Properties predicted by machine learning for materials that may not exist:

Compound  Space group  System  Method  90% thermal conductivity accumulation frequency [cm-1]
PtSi₃Sb₂  P1, no. 1  for T = 300 K  ML-r2SCAN  96
Cs2Zn3S4  Ibam  at 300 K  ML-r2SCAN  103
BaGeV2O8  C2/m  at 300 K  ML-r2SCAN  358
BaCo₂(PO₄)₂  R3̄, no. 148  for T = 300 K  ML-r2SCAN+U  239
Dy₂OSe₂  P2₁/c, no. 14  for T = 300 K  ML-r2SCAN  122
cesium tetrachloroplatinate  P4/mmm, no. 123  for T = 300 K  ML-r2SCAN+rVV10  51.3
CsYbSe₂  P6₃/mmc, no. 194  for T = 300 K  ML-r2SCAN+rVV10  80
Ca₂Fe₃O₃S₂  Pbam, no. 55  for T = 300 K  ML-r2SCAN  259